Estimates from a network trained on simulations for possibly hypothetical materials (not first-principles results):

V3Ni8IrPd3 (P-6m2) was studied in ML-DFT-r2SCAN, where its hydrostatic bulk modulus equals 227 GPa.
Ba2Y3Ge2O8F5 (P-1) was studied in ML-r2SCAN with spin–orbit coupling, where its valence spin splitting equals 0.0 meV.